Crystal  Symmetry  Case  Theory  Result
Ti2TaAlC2  P63/mmc  (10-12) surface  ML-r²SCAN  COOH adsorption energy (r2SCAN) -2.9 eV
Mg3MnO4(0001) surface  R-3m  -  an ML model of the study of adsorption in HSE06+D4 (starting from r²SCAN's structures)  H* adsorption energy ΔE_ads (hybrid DFT, HSE06+D4) 0.4 eV